| Compound | Symmetry | System | Theory | Remark | Result |
|---|---|---|---|---|---|
| Mn2CuP2PdO11 | Cmc21 | - | ML-r²SCAN+U | - | compression modulus 131 GPa |
| RbSn2F5 | I4/mcm, no. 140 | - | ML-HSE06 hybrid DFT | - | predicted energy band gap 4.49 eV |
| GaSb/AlAs0.5625Sb0.4375 on GaAs(001) | - | - | ML-HSE06+SOC | this method failed a lab check | CBO (AlAs0.5625Sb0.4375 relative to GaSb) -0.17 eV |
| FeV3O9 | C2/c, no. 15 | - | ML-r²SCAN+U | - | rigidity modulus 26.4 GPa |
| a-Zr0.71B0.23W0.06 | - | - | ML-r2SCAN meta-GGA | a learned potential made the glass | formation energy -0.09 eV per atom |
| Zn2GaSbN4 | Pm, no. 6 | - | ML-r²SCAN+rVV10 | - | conduction-band effective mass 0.145 m₀ |
| CuCaCoF6 | C2/c, no. 15 | absolute temperature 300 K | ML-r²SCAN+U | - | κ_lat without phonon-isotope scattering 2.48 W m⁻¹ K⁻¹ |
| MgTi2 | Cmcm, no. 63 | neutral magnesium-site vacancy, Mg-rich growth conditions | ML-r2SCAN meta-GGA | - | energy of formation 1.72 eV |